Within ML-r²SCAN+rVV10 with HSE06 band edges, Fddd RuAl2(111) on I-42d CuInS2(110) is found to have a ΔEv (RuAl2 relative to CuInS2) of 1.27 eV. Cc Cu2SnS3(010) deposited on P6_3/mmc MoSe2(0001) was studied in ML-r²SCAN+rVV10 with HSE06 band edges, where its ΔEv (Cu2SnS3 relative to MoSe2) equals -0.11 eV. Within ML-r²SCAN+rVV10 with HSE06 band edges, P6_3mc AlN(11-20) deposited on Ia-3 Lu2O3(100) is found to have a ΔEv (AlN relative to Lu2O3) of 0.52 eV. Within ML-r²SCAN+rVV10 with HSE06 band edges, R-3m RbLuO2(0001) deposited on P6_3mc ZnO(11-20) is found to have a ΔEv (RbLuO2 relative to ZnO) of 1.98 eV. P4/nmm BiOCl(001) on Fm-3m CaTe(100) was studied in ML-r²SCAN+rVV10 with HSE06 band edges, where its ΔEv (BiOCl relative to CaTe) equals -3.50 eV. Within ML-r²SCAN+rVV10 with HSE06 band edges, Pnma CuSbS2(100) deposited on R-3m SrCN2(01-12) is found to have a ΔEv (CuSbS2 relative to SrCN2) of 1.00 eV. Ibam Ba2ZnAs2(110) deposited on P-3m1 SnS2(0001) was studied in ML-r²SCAN+rVV10 with HSE06 band edges, where its ΔEv (Ba2ZnAs2 relative to SnS2) equals 1.89 eV. Within ML-r²SCAN+rVV10 with HSE06 band edges, Ama2 Sr2GeSe4(010) on Fd-3m Si(110), fit 3 is found to have a ΔEv (Sr2GeSe4 relative to Si) of -1.38 eV. P4/nmm BaHBr(101) on Pnma Ca3AsN(001), fit 2 was studied in ML-r²SCAN+rVV10 with HSE06 band edges, where its ΔEv (BaHBr relative to Ca3AsN) equals -3.60 eV. Within ML-r²SCAN+rVV10 with HSE06 band edges, Pm-3m ScF3(110) deposited on P4mm BaTiO3(100) is found to have a ΔEv (ScF3 relative to BaTiO3) of -3.12 eV. Pn-3m SiC2N4(100) deposited on P4/nmm SnO(001) was studied in ML-r²SCAN+rVV10 with HSE06 band edges, where its ΔEv (SiC2N4 relative to SnO) equals -2.48 eV. Within ML-r²SCAN+rVV10 with HSE06 band edges, R-3m YOF(0001) deposited on F-43m BeSe(110) is found to have a ΔEv (YOF relative to BeSe) of -2.73 eV. Within ML-r²SCAN+rVV10 with HSE06 band edges, Pbam Pb3O4(110) deposited on R-3m AgScO2(0001) is found to have a ΔEv (Pb3O4 relative to AgScO2) of -0.40 eV. Within ML-r²SCAN+rVV10 with HSE06 band edges, Pnma NaMgF3(010) deposited on F-43m GaAs(111)B, coincidence cell 2 is found to have a ΔEv (NaMgF3 relative to GaAs) of -5.40 eV. P4/nmm LaOF(001) deposited on P6_3/mmc MoTe2(0001) was studied in ML-r²SCAN+rVV10 with HSE06 band edges, where its ΔEv (LaOF relative to MoTe2) equals -1.71 eV. I-42m Zr3GeO8(001) deposited on P4_2/n Ag4SiO4(101) was studied in ML-r²SCAN+rVV10 with HSE06 band edges, where its ΔEv (Zr3GeO8 relative to Ag4SiO4) equals -1.69 eV. Within ML-r²SCAN+rVV10 with HSE06 band edges, I4mm BaSrTi2O6(100) [perovskite (110)] deposited on R-3m AgScO2(01-12) is found to have a ΔEv (BaSrTi2O6 relative to AgScO2) of -1.14 eV. Fm-3m KCl(110) deposited on C2/c YNbO4(010) was studied in ML-r²SCAN+rVV10 with HSE06 band edges, where its ΔEv (KCl relative to YNbO4) equals 0.10 eV. Imma Zn2SnO4(101) [spinel (111)] deposited on P-3m1 HfS2(0001), coincidence cell 2 was studied in ML-r²SCAN+rVV10 with HSE06 band edges, where its ΔEv (Zn2SnO4 relative to HfS2) equals 0.53 eV. Within ML-r²SCAN+rVV10 with HSE06 band edges, P3_121 Se(10-10) deposited on F-43m CuI(100) is found to have a ΔEv (Se relative to CuI) of -0.57 eV. Within ML-r²SCAN+rVV10 with HSE06 band edges, R-3 Ba2BiSbO6(11-20) deposited on I4/mmm Ba2ZrO4(001) is found to have a ΔEv (Ba2BiSbO6 relative to Ba2ZrO4) of 0.66 eV. P42/mnm MgF2(100) on I4/mcm KInTe2(100), fit 2 was studied in ML-r²SCAN+rVV10 with HSE06 band edges, where its ΔEv (MgF2 relative to KInTe2) equals -5.64 eV. Pca2_1 ZrO2(100) deposited on P2_12_12_1 Ag2SiO3(001) was studied in ML-r²SCAN+rVV10 with HSE06 band edges, where its ΔEv (ZrO2 relative to Ag2SiO3) equals -1.17 eV. Within ML-r²SCAN+rVV10 with HSE06 band edges, F-43m InAs(110) deposited on P-43m Cu3VS4(110) is found to have a ΔEv (InAs relative to Cu3VS4) of 0.41 eV.